Machine-learning estimates for materials that may not exist:

According to ML-HSE06, Br on S's site in As2OS2 (P21/c) (remark: further charges may be stable) has an acceptor ionization energy (0/-) of 1.9 eV.
According to ML-HSE06, C on O's site in Sr3MgPtO6 (R-3c) (remark: further charges may be stable) has an acceptor ionization energy (0/-) of 2.6 eV.
At the ML-HSE06 level, vanadium at the potassium position in K₃B₆O₁₀Br (R3m, rhombohedral) (remark: further charges may be stable) shows an acceptor ionization energy (0/-) of 5.7 eV.
At the ML-r²SCAN with HSE06 band edges level, a Cr_Y center in Y₂(CN₂)₃ (R-3c, rhombohedral) (remark: further charges may be stable) shows an acceptor ionization energy (0/-) of 3.5 eV.
According to ML-HSE06, a V_Sn center in Ba₂Sn₄O₉F₂ (C2/m, monoclinic) (remark: further charges may be stable) has an acceptor ionization energy (0/-) of 2.1 eV.
According to ML-r²SCAN with HSE06 band edges, K on Ba's site in BaZnF4 (Cmc21) (remark: further charges may be stable) has an acceptor ionization energy (0/-) of 1.6 eV.
According to ML-r²SCAN+rVV10 with HSE06 band edges, Sn on Sb's site in Ba2AgSb (Fm-3m) (remark: further charges may be stable) has an acceptor ionization energy (0/-) of 0.0 eV.
According to ML-r²SCAN with HSE06 band edges, B on C's site in ScAl3C3 (P63/mmc) (remark: further charges may be stable) has an acceptor ionization energy (0/-) of 0.0 eV.
According to ML-r²SCAN+rVV10 with HSE06 band edges, a Ba_Ca center in Ca₆Sb₂AsP (P2₁/c, monoclinic) (remark: further charges may be stable) has an acceptor ionization energy (0/-) of 1.9 eV.
According to ML-HSE06, a Mg_Ga center in CaLaGa₃S₇ (P2₁, monoclinic) (remark: further charges may be stable) has an acceptor ionization energy (0/-) of 0.7 eV.
At the ML-r²SCAN+rVV10 with HSE06 band edges level, a Po_As center in As₂Po₂S (C2/m, monoclinic) (remark: further charges may be stable) shows an acceptor ionization energy (0/-) of 0.4 eV.
At the ML-r²SCAN+rVV10 with HSE06 band edges level, a V_Be center in KOsBeH₇ (P4₁22, tetragonal) (remark: further charges may be stable) shows an acceptor ionization energy (0/-) of 2.4 eV.